ML-r²SCAN+rVV10 with HSE06 band edges predicts that a film of MoSi2(001) on GaAs(110) (remark: this method failed a lab check) has an electron barrier of 0.74 eV.
ML-r²SCAN+rVV10 with HSE06 band edges gives a film of TiB2(10-11) on B6P(10-11) (remark: this method failed a lab check) an electron barrier of 1.45 eV.
ML-r²SCAN+rVV10 with HSE06 band edges predicts that Fddd TiSi2(111) on P213 RuSi(100), fit 2 (remark: this method failed a lab check) has an electron barrier of 0.39 eV.
ML-r²SCAN+rVV10 with HSE06 band edges predicts that P4/mbm YB4(100) on P63mc GaN(10-10) (remark: this method failed a lab check) has an electron barrier of 0.91 eV.
ML-r²SCAN+rVV10 with HSE06 band edges gives Pm-3m NdCd(100) on Fm-3m BaSe(100) (remark: this method failed a lab check; 4f levels left out) an electron barrier of 0.08 eV.
ML-r²SCAN+rVV10 with HSE06 band edges predicts that I4/mmm TiAl3(001) on C2/m Zn2V2O7(021) (remark: this method failed a lab check) has an electron barrier of 0.29 eV.
ML-r²SCAN+rVV10 with HSE06 band edges gives a film of Al(111) on KCl(100) (remark: this method failed a lab check) an electron barrier of 2.69 eV.
ML-r²SCAN+rVV10 with HSE06 band edges predicts that a film of Au(100) on Y2GeO5(10-1) (remark: this method failed a lab check) has an electron barrier of 2.58 eV.
ML-r²SCAN+rVV10 with HSE06 band edges gives a film of MnIr(112) on RbLaS2(10-14) (remark: this method failed a lab check) an electron barrier of 0.97 eV.
ML-r²SCAN+rVV10 with HSE06 band edges predicts that a film of Cu(110) on MgGeAs2(110), fit 2 (remark: this method failed a lab check) has an electron barrier of 0.73 eV.
ML-r²SCAN+rVV10 with HSE06 band edges predicts that a film of TaRu(111) on Mg2GeO4(110) (remark: this method failed a lab check) has an electron barrier of 1.14 eV.
ML-r²SCAN+rVV10 with HSE06 band edges gives a film of Ta2N(0001) on WO3(001) (remark: this method failed a lab check) an electron barrier of -0.98 eV.
ML-r²SCAN+rVV10 with HSE06 band edges gives P63/mmc Ti2AlC(0001) on Pnma SrY2O4(001) (remark: this method failed a lab check) an electron barrier of 0.72 eV.
ML-r²SCAN+rVV10 with HSE06 band edges predicts that Fm-3m TbTe(100) on Pnma PbBr2(001) (remark: this method failed a lab check; 4f levels left out) has an electron barrier of 0.11 eV.
ML-r²SCAN+rVV10 with HSE06 band edges gives a film of Re(10-10) on InI(111), fit 3 (remark: this method failed a lab check) an electron barrier of 0.73 eV.
ML-r²SCAN+rVV10 with HSE06 band edges gives P-62m TaN(10-10) on P21/c La2SiO5(010) (remark: this method failed a lab check) an electron barrier of 2.03 eV.
ML-r²SCAN+rVV10 with HSE06 band edges gives I4/mcm W2B(101) on Fm-3m Li2Te(111) (remark: this method failed a lab check) an electron barrier of 0.93 eV.
ML-r²SCAN+rVV10 with HSE06 band edges gives a film of LaCu2(0001) on ZnO(11-20) (remark: this method failed a lab check) an electron barrier of -0.06 eV.
ML-r²SCAN+rVV10 with HSE06 band edges gives a film of PtCoO2(01-12) on InP(110) (remark: this method failed a lab check) an electron barrier of 0.31 eV.
ML-r²SCAN+rVV10 with HSE06 band edges predicts that Pnma PtSi(011) on P63/mmc YCuO2(10-10) (remark: this method failed a lab check) has an electron barrier of 1.63 eV.
ML-r²SCAN+rVV10 with HSE06 band edges gives Pm-3m MgAu(100) on Fm-3m Li2Te(110) (remark: this method failed a lab check) an electron barrier of 1.27 eV.
ML-r²SCAN+rVV10 with HSE06 band edges predicts that a film of LiZn(111) on CrSBr(001) (remark: this method failed a lab check) has an electron barrier of 0.35 eV.
ML-r²SCAN+rVV10 with HSE06 band edges predicts that a film of RuO2(100) on GaP(110) (remark: this method failed a lab check) has an electron barrier of 1.46 eV.
ML-r²SCAN+rVV10 with HSE06 band edges gives a film of HfRu(110) on CdF2(110) (remark: this method failed a lab check) an electron barrier of 0.01 eV.
ML-r²SCAN+rVV10 with HSE06 band edges predicts that a film of VNi3(001) on rhombohedral MoS2(0001) (remark: this method failed a lab check) has an electron barrier of 0.60 eV.
ML-r²SCAN+rVV10 with HSE06 band edges predicts that P63mc MoN(11-20) on P-3m1 CaMg2N2(0001) (remark: this method failed a lab check) has an electron barrier of 1.38 eV.
ML-r²SCAN+rVV10 with HSE06 band edges predicts that a film of CrSb(10-11) on RbTbS2(0001) (remark: this method failed a lab check; 4f levels left out) has an electron barrier of 2.80 eV.
ML-r²SCAN+rVV10 with HSE06 band edges predicts that Fm-3m Cu(111) on I-42d MgSiAs2(001) (remark: this method failed a lab check) has an electron barrier of 1.00 eV.
ML-r²SCAN+rVV10 with HSE06 band edges predicts that a film of Ir2P(100) on Ag2SiS3(001) (remark: this method failed a lab check) has an electron barrier of 1.06 eV.
ML-r²SCAN+rVV10 with HSE06 band edges gives a film of HfC(100) on ScAl3N4(010) [wurtzite (11-20)], fit 2 (remark: this method failed a lab check) an electron barrier of 2.69 eV.
ML-r²SCAN+rVV10 with HSE06 band edges gives a film of V3Sn(111) on WSe2(0001) (remark: this method failed a lab check) an electron barrier of 0.61 eV.
ML-r²SCAN+rVV10 with HSE06 band edges gives a film of Cu2SnTe3(010) on InS(100) (remark: this method failed a lab check) an electron barrier of 0.03 eV.